Predictions of a model fitted to DFT for known or invented materials (not first-principles results)

Q: What does ML-r²SCAN give for V5NiB2 (I4/mcm)?
A: The stiffness matrix element C33 is 391 GPa.

Q: What does ML-r²SCAN give for monoclinic Bi2Te4O11 (C2/c, monoclinic)?
A: The stiffness matrix element C33 is 84 GPa.